Estimated by a model fitted to DFT

compound, functional, remark, work per unit area to separate the interface into two free surfaces [J m⁻²]
P6/mmm TaB2(10-11) on Im-3m Li(111), estimated r2SCAN+rVV10, -, 2.23
MgB2(0001)/Cu2ZnGeSe4(103) stack, estimated r2SCAN+rVV10, this method failed a lab check: work of separation, 1.52
I4/m Ti5Se4(100) on P63/mmc InSe(0001), estimated r2SCAN+rVV10, this method failed a lab check: work of separation, 0.29
HfSe2(0001)/Li2O(111) stack, estimated r2SCAN+rVV10, -, 0.38